Output of a DFT surrogate for known or invented materials

compound  symmetry  system  theory  remark  result
PtBi2 contact on ZnTe (001)  -  -  ML-r2SCAN  -  specific interfacial energy 0.70 J/m2
monoclinic SSe2  C2  N_Se  ML-r2SCAN+rVV10 with HSE06 band edges  further charges may be stable  (0/-) level relative to the valence band maximum 0.77 eV